Properties predicted by machine learning for possibly hypothetical materials (not simulated directly)

Calculations on amorphous SiO₂/HfO₂ with a mixed-oxide dipole layer (50% V, 50% Mg) with ML-DFT (r2SCAN) (remark: a learned potential made the glass; this method failed a lab check; the HfO2 is largely crystalline) yield a threshold-voltage change (ΔV_TH) of -0.21 V.
Calculations on amorphous SiO₂/HfO₂ with a mixed-oxide dipole layer (75% Sn, 25% Sm) with ML-DFT (r2SCAN) (remark: a learned potential made the glass; this method failed a lab check; the HfO2 is largely crystalline) yield a threshold-voltage change (ΔV_TH) of -0.14 V.
With ML-DFT (r2SCAN), we obtain for amorphous SiO₂/HfO₂ with a mixed-oxide dipole layer (75% Lu, 25% Mo) (remark: a learned potential made the glass; this method failed a lab check; the HfO2 is largely crystalline) a threshold-voltage change (ΔV_TH) of -0.15 V.
With ML-DFT (r2SCAN), we obtain for amorphous SiO2/HfO2 with an oxide layer of Sn, at 10.9×10¹⁴ cations/cm² (remark: a learned potential made the glass; this method failed a lab check; the HfO2 is largely crystalline) a threshold-voltage change (ΔV_TH) of -0.02 V.
With ML-DFT (r2SCAN), we obtain for amorphous SiO2/HfO2 with an oxide layer of 50% Ca and 50% Zr (remark: a learned potential made the glass; this method failed a lab check; the HfO2 is largely crystalline) a threshold-voltage change (ΔV_TH) of -0.49 V.
Calculations on amorphous SiO2/HfO2 with an oxide layer of 50% Sc and 50% Nd with ML-DFT (r2SCAN) (remark: a learned potential made the glass; this method failed a lab check; the HfO2 is largely crystalline) yield a threshold-voltage change (ΔV_TH) of -0.38 V.
With ML-DFT (r2SCAN), we obtain for amorphous SiO₂/HfO₂ with a mixed-oxide dipole layer (50% Tc, 50% Ta) (remark: a learned potential made the glass; this method failed a lab check; the HfO2 is largely crystalline) a threshold-voltage change (ΔV_TH) of -0.25 V.
Calculations on amorphous SiO₂/HfO₂ with a mixed-oxide dipole layer (75% Mo, 25% Rb) with ML-DFT (r2SCAN) (remark: a learned potential made the glass; this method failed a lab check; the HfO2 is largely crystalline) yield a threshold-voltage change (ΔV_TH) of -0.93 V.
Calculations on SiO₂/HfO₂ (amorphous, dipole layer: P oxide) with ML-DFT (r2SCAN) (remark: a learned potential made the glass; this method failed a lab check; the HfO2 is largely crystalline) yield a threshold-voltage change (ΔV_TH) of -0.48 V.
Calculations on amorphous SiO₂/HfO₂ with a mixed-oxide dipole layer (75% Li, 25% Ti) with ML-DFT (r2SCAN) (remark: a learned potential made the glass; this method failed a lab check; the HfO2 is largely crystalline) yield a threshold-voltage change (ΔV_TH) of -0.78 V.
Calculations on amorphous SiO2/HfO2 with an oxide layer of 75% Sm and 25% Lu with ML-DFT (r2SCAN) (remark: a learned potential made the glass; this method failed a lab check; the HfO2 is largely crystalline) yield a threshold-voltage change (ΔV_TH) of -0.43 V.
Calculations on amorphous SiO₂/HfO₂ with a mixed-oxide dipole layer (75% Ac, 25% Zr) with ML-DFT (r2SCAN) (remark: a learned potential made the glass; this method failed a lab check; the HfO2 is largely crystalline) yield a threshold-voltage change (ΔV_TH) of -0.51 V.
Calculations on amorphous SiO₂/HfO₂ with a mixed-oxide dipole layer (50% W, 50% Mo) with ML-DFT (r2SCAN) (remark: a learned potential made the glass; this method failed a lab check; the HfO2 is largely crystalline) yield a threshold-voltage change (ΔV_TH) of -0.22 V.
With ML-DFT (r2SCAN), we obtain for SiO₂/HfO₂ (amorphous, dipole layer: Ho oxide) (remark: a learned potential made the glass; this method failed a lab check; the HfO2 is largely crystalline) a threshold-voltage change (ΔV_TH) of -0.34 V.
With ML-DFT (r2SCAN), we obtain for amorphous SiO₂/HfO₂ with a mixed-oxide dipole layer (75% Pa, 25% B) (remark: a learned potential made the glass; this method failed a lab check; the HfO2 is largely crystalline) a threshold-voltage change (ΔV_TH) of -0.23 V.
Calculations on a-SiO₂/(W,In)O_x/a-HfO₂ (interlayer with W:In = 50:50 and 3.6×10¹⁴ cations cm⁻²) with ML-DFT (r2SCAN) (remark: a learned potential made the glass; this method failed a lab check; the HfO2 is largely crystalline) yield a threshold-voltage change (ΔV_TH) of -0.19 V.
With ML-DFT (r2SCAN), we obtain for amorphous SiO2/HfO2 with an oxide layer of 75% Bi and 25% Be (remark: a learned potential made the glass; this method failed a lab check; the HfO2 is largely crystalline) a threshold-voltage change (ΔV_TH) of -0.61 V.
Calculations on amorphous SiO2/HfO2 with an oxide layer of 75% Li and 25% Tm with ML-DFT (r2SCAN) (remark: a learned potential made the glass; this method failed a lab check; the HfO2 is largely crystalline) yield a threshold-voltage change (ΔV_TH) of -0.75 V.
Calculations on amorphous SiO₂/HfO₂ with a mixed-oxide dipole layer (75% Ta, 25% Zr) with ML-DFT (r2SCAN) (remark: a learned potential made the glass; this method failed a lab check; the HfO2 is largely crystalline) yield a threshold-voltage change (ΔV_TH) of -0.16 V.
With ML-DFT (r2SCAN), we obtain for amorphous SiO₂/HfO₂ with a mixed-oxide dipole layer (50% Mo, 50% Ta) (remark: a learned potential made the glass; this method failed a lab check; the HfO2 is largely crystalline) a threshold-voltage change (ΔV_TH) of -0.29 V.
Calculations on amorphous SiO2/HfO2 with an oxide layer of 75% Tl and 25% Po with ML-DFT (r2SCAN) (remark: a learned potential made the glass; this method failed a lab check; the HfO2 is largely crystalline) yield a threshold-voltage change (ΔV_TH) of -1.13 V.
Calculations on amorphous SiO₂/HfO₂ with a mixed-oxide dipole layer (75% Ca, 25% Ga) with ML-DFT (r2SCAN) (remark: a learned potential made the glass; this method failed a lab check; the HfO2 is largely crystalline) yield a threshold-voltage change (ΔV_TH) of -0.66 V.
With ML-DFT (r2SCAN), we obtain for amorphous SiO₂/HfO₂ with a mixed-oxide dipole layer (50% Be, 50% Lu) (remark: a learned potential made the glass; this method failed a lab check; the HfO2 is largely crystalline) a threshold-voltage change (ΔV_TH) of -0.13 V.
Calculations on amorphous SiO₂/HfO₂ with a mixed-oxide dipole layer (50% Ge, 50% Tc) with ML-DFT (r2SCAN) (remark: a learned potential made the glass; this method failed a lab check; the HfO2 is largely crystalline) yield a threshold-voltage change (ΔV_TH) of -0.18 V.
With ML-DFT (r2SCAN), we obtain for amorphous SiO₂/HfO₂ with a mixed-oxide dipole layer (75% Lu, 25% In) (remark: a learned potential made the glass; this method failed a lab check; the HfO2 is largely crystalline) a threshold-voltage change (ΔV_TH) of -0.19 V.
Calculations on amorphous SiO₂/HfO₂ with a mixed-oxide dipole layer (75% Cs, 25% W) with ML-DFT (r2SCAN) (remark: a learned potential made the glass; this method failed a lab check; the HfO2 is largely crystalline) yield a threshold-voltage change (ΔV_TH) of -1.72 V.
With ML-DFT (r2SCAN), we obtain for amorphous SiO2/HfO2 with an oxide layer of 50% Be and 50% Gd (remark: a learned potential made the glass; this method failed a lab check; the HfO2 is largely crystalline) a threshold-voltage change (ΔV_TH) of -0.23 V.
With ML-DFT (r2SCAN), we obtain for amorphous SiO₂/HfO₂ with a mixed-oxide dipole layer (50% B, 50% Gd) (remark: a learned potential made the glass; this method failed a lab check; the HfO2 is largely crystalline) a threshold-voltage change (ΔV_TH) of -0.32 V.
With ML-DFT (r2SCAN), we obtain for amorphous SiO₂/HfO₂ with a mixed-oxide dipole layer (75% Zr, 25% Ce) (remark: a learned potential made the glass; this method failed a lab check; the HfO2 is largely crystalline) a threshold-voltage change (ΔV_TH) of -0.29 V.
With ML-DFT (r2SCAN), we obtain for amorphous SiO2/HfO2 with an oxide layer of 50% Mg and 50% Yb (remark: a learned potential made the glass; this method failed a lab check; the HfO2 is largely crystalline) a threshold-voltage change (ΔV_TH) of -0.31 V.
With ML-DFT (r2SCAN), we obtain for amorphous SiO₂/HfO₂ with a mixed-oxide dipole layer (50% In, 50% Gd) (remark: a learned potential made the glass; this method failed a lab check; the HfO2 is largely crystalline) a threshold-voltage change (ΔV_TH) of -0.29 V.
Calculations on amorphous SiO₂/HfO₂ with a mixed-oxide dipole layer (50% Sr, 50% Yb) with ML-DFT (r2SCAN) (remark: a learned potential made the glass; this method failed a lab check; the HfO2 is largely crystalline) yield a threshold-voltage change (ΔV_TH) of -0.76 V.